Output of a DFT surrogate for materials that may not exist (not simulated directly).

With an ML model of a dielectric-dependent hybrid + spin-orbit coupling, we obtain for LaAl0.5Y0.5O3/La0.5Bi0.5ScO3 on SrTiO3(001) (remark: this method failed a lab check) an electron barrier from the first layer into the second of -2.12 eV.

With ML-r2SCAN with HSE06's shift, we obtain for amorphous B58Al42 oxynitride with 84% N (remark: a learned potential made the glass; this method failed a lab check) a predicted Tauc gap of 4.37 eV.

Calculations on the neutral Pd vacancy in cubic Lu<sub>3</sub>Cr<sub>6</sub>Sb<sub>12</sub>Pd<sub>4</sub> (Fd-3m, no. 227) (Pd-rich) with ML-r2SCAN+rVV10 yield a formation energy of 1.18 eV.

With ML-r2SCAN meta-GGA, we obtain for SrCo4Bi2Pd5Pt2 (Immm) a plasma frequency of 3.22 eV.

With an ML model of a learned potential, we obtain for amorphous As<sub>0.23</sub>Sb<sub>0.29</sub>Se<sub>0.48</sub> a density of 4.96 g/cm³.

With ML-r2SCAN+rVV10, we obtain for a tetragonal K<sub>4</sub>MgCu<sub>4</sub>Te<sub>4</sub>S(1 0 2) slab (I-42m, no. 121) an ionization potential of 3.62 eV.

Calculations on a neutral Ga vacancy in Ga7AlSb8 (F-43m) (Ga-rich) with ML-r2SCAN+rVV10 yield a formation energy of 2.16 eV.

Calculations on a-Be<sub>0.8</sub>Ti<sub>0.2</sub>O<sub>1.03</sub>N<sub>0.11</sub>/4H-SiC with ML-r2SCAN with hybrid band edges (remark: a learned potential made the glass; this method failed a lab check) yield an electron barrier of 0.31 eV.

Calculations on trigonal MnPd<sub>2</sub> intermetallic (P-3m1, no. 164) with ML-r2SCAN meta-GGA yield a shear modulus of 57 GPa.

With ML-r2SCAN+rVV10, we obtain for GaSb(110) (F-43m) on Sr<sub>2</sub>PdO<sub>3</sub>(101) (Immm) (remark: this method failed a lab check) a work of separation of 0.56 J/m².

Calculations on the Fe vacancy in tetragonal Hf<sub>2</sub>FePdBi<sub>2</sub> intermetallic (I-42d, no. 122) (in the growth that favours it most) with ML-r2SCAN with HSE06 band edges (remark: further charges may be stable) yield a formation energy with Fermi level in mid gap of 1.17 eV.

Calculations on the (1 0 -1) surface plane of monoclinic Ag<sub>2</sub>Sc<sub>2</sub>NpS<sub>6</sub> (silver scandium neptunium sulfide) (C2/m, no. 12) with ML-r2SCAN+rVV10 yield a surface energy of 0.50 J/m².

With ML-HSE06 + spin-orbit coupling, we obtain for the interface of In<sub>0.4375</sub>Ga<sub>0.5625</sub>As<sub>0.75</sub>P<sub>0.25</sub> with InGaAs (In fraction 0.625), coherently strained to (001)-oriented InP (remark: this method failed a lab check) an electron barrier from the first layer into the second of -0.22 eV.

With ML-r2SCAN meta-GGA, we obtain for monoclinic Ba<sub>3</sub>RhZn<sub>3</sub> intermetallic (C2/m, no. 12) a formation energy of -0.26 eV per atom.

Calculations on monoclinic Cs<sub>2</sub>Rb<sub>2</sub>Mg<sub>2</sub>CdP<sub>2</sub>O<sub>10</sub> (C2/c, no. 15) with ML-HSE06 hybrid DFT yield a predicted band gap of 4.98 eV.

Calculations on Y on the Zr site in rhombohedral CaY<sub>2</sub>ZrO<sub>6</sub> (calcium yttrium zirconium oxide) (R3, no. 146) with ML-HSE06 hybrid DFT (remark: further charges may be stable) yield a transition level above valence band (+1/0) of 0.43 eV.

Calculations on orthorhombic AgInSnS<sub>4</sub> (silver indium tin sulfide) (Imma, no. 74) with ML-r2SCAN+rVV10 yield a shear modulus of 24.2 GPa.

Calculations on amorphous Zn48Mg27S25 oxide with ML-r2SCAN+rVV10 (remark: a learned potential made the glass) yield a Young's modulus of 80 GPa.

Calculations on the interface of InAlAs (In fraction 0.75) with Si, coherently strained to (110)-oriented GaAs with ML-HSE06 + spin-orbit coupling (remark: this method failed a lab check) yield an electron barrier from the first layer into the second of -0.10 eV.

With ML-r2SCAN+rVV10 with HSE06 band edges, we obtain for Fe(110)/KBr(001) an electron barrier of 1.86 eV.

Calculations on tetragonal Zr<sub>8</sub>Cu<sub>8</sub>NiSnAu<sub>6</sub> (P-42m, no. 111) with ML-r2SCAN meta-GGA yield a formation energy of -0.38 eV per atom.

Calculations on amorphous As13Ge87 with ML-r2SCAN+D3 (remark: a learned potential made the glass) yield a predicted gap without tail states of 1.30 eV.

With ML-r2SCAN meta-GGA, we obtain for CaTbCr2CoCuGe4 (I4/mmm) a plasma frequency of 2.30 eV.

With ML-r2SCAN+rVV10, we obtain for amorphous Ge<sub>0.16</sub>Sb<sub>0.06</sub>Te<sub>0.6</sub>Se<sub>0.18</sub> (remark: a learned potential made the glass) a formation energy of 0.01 eV/atom.

With ML-r2SCAN meta-GGA, we obtain for a neutral Ta vacancy in Ag2Ta4Te11 (R-3c) (Ta-rich) a formation energy of 2.62 eV.

With ML-r2SCAN+rVV10, we obtain for an orthorhombic Sn<sub>2</sub>GeSe<sub>4</sub>(1 0 0) slab (P2<sub>1</sub>2<sub>1</sub>2<sub>1</sub>, no. 19) a surface energy of 0.23 J/m².

Calculations on monoclinic Li<sub>8</sub>Be<sub>9</sub>As<sub>8</sub>Cl<sub>2</sub>O<sub>32</sub> (P2<sub>1</sub>/c, no. 14) with ML-r2SCAN+U yield a static dielectric constant of 6.28.

Calculations on TeS (P42/m) with ML-GW (G0W0@HSE06) yield a predicted band gap of 1.77 eV.

Calculations on Ti substituting for Nb in tetragonal YNbO<sub>4</sub> (yttrium niobate) (I4<sub>1</sub>/a, no. 88) with ML-r2SCAN with HSE06 band edges (remark: further charges may be stable) yield a transition level above valence band (0/-1) of 1.07 eV.

With ML-r2SCAN+rVV10 with HSE06 band edges, we obtain for the H vacancy in monoclinic C<sub>7</sub>H<sub>10</sub>Sb<sub>2</sub> (P2<sub>1</sub>/c, no. 14) (remark: further charges may be stable) a transition level above valence band (0/-1) of 2.27 eV.

With ML-r2SCAN meta-GGA, we obtain for rhombohedral RbH<sub>3</sub>Cl<sub>4</sub> (R-3c, no. 167) a mean electron effective mass of 0.47 electron masses.

Calculations on monoclinic V<sub>3</sub>Cd<sub>2</sub>PH<sub>4</sub>O<sub>14</sub> (C2/c, no. 15) with ML-r2SCAN meta-GGA yield a predicted band gap of 2.81 eV.